At the ML-DFT (r2SCAN) level, a (10-10) slab of La3ZnGaS7 (P63) shows a VBM depth below vacuum of 5.79 eV.
According to ML-r2SCAN+rVV10, R-3m B6O(01-12) on P21/c ZrO2(11-1) (remark: this method failed a lab check) has an ideal work of separation (W_sep) of 2.65 J m⁻².
At the ML-DFT (r2SCAN) level, a largely disordered Ca3Ba/a-Al2O3 stack, with 4.5 O/nm² at the interface (remark: a learned potential made the glass; this method failed a lab check) shows a Φm,eff of 3.09 eV.
At the ML-DFT (r2SCAN) level, the (101) surface of Al4Ge3O12 (I4122) shows a surface formation energy of 1.33 J m⁻².
At the ML-r2SCAN and r2SCAN+rVV10 level, molybdenyl nitrate (P21/c) shows a static relative permittivity of 4.80.
According to ML-r2SCAN+rVV10, C8H3NONb2 (P21/c) has a formation energy from the elements of -0.34 eV per atom.
At the ML-r2SCAN+rVV10 level, the 1L-MoTe2/VN(100) interface shows an unrelaxed separation energy per unit area of 0.61 J m⁻².
According to ML-DFT (r2SCAN), Sr2In7Ge5Au (C2/m) has a predicted energy band gap of 0.00 eV.